Estimates, from a fitted model

For each compound: ML-estimated band gap [electron-volts]; ML-estimated static relative permittivity; ML-estimated formation energy [eV/atom]; ML-estimated bulk modulus K [GPa]; ML-estimated total thermal conductivity [W m⁻¹ K⁻¹]
CsLuHgTe3: 1.71, 14.1, -1.1, 20.8, 0.50
K2Ba3S8Ge2: 3.42, 10.8, -1.6, 27.2, 0.88
Mg3Al2P4: 2.11, 14.2, -0.77, 66, 3.85
SrLiScS3 [Cmcm]: 2.97, 15.9, -2.1, 60, 2.18
SbPTeSe2: 0.99, 50, -0.15, 32.3, 0.75
Ag1.92Na0.08MnO3: 1.27, 14.0, -1.1, 113, 1.62
CsZn4Al5Te12: 2.40, 9.6, -0.67, 26.3, 1.40
Mo0.26W0.74S1.7Se0.3: 1.94, 11.8, -0.9, 57, 41.0
Nb4V2Cu6Ag2O27: 1.50, 18.4, -1.7, 89, 2.51
Na2IrWO6: 0.76, 17.8, -1.8, 127, 2.73
P0.8As0.2 [R-3m]: 0.46, 15.3, -0.06, 37.2, 7.3
BaBiCrSe4 [P4/nbm]: 0.79, 20.3, -1.0, 35.0, 0.64
AgHgSI0.25F0.75: 2.08, 17.8, -0.61, 36.3, 0.303
H2ZrSi2O7: 6.61, 7.9, -2.8, 73, 3.84
Cs1.96Li0.04O: 1.67, 10.4, -1.2, 17.9, 0.88
Li0.99ZnPBr0.01: 2.12, 13.0, -0.68, 63, 6.9